rhombohedral CuTaF8 (R-3c) was studied in ML-r²SCAN+rVV10, where its E_form equals -2.74 eV per atom.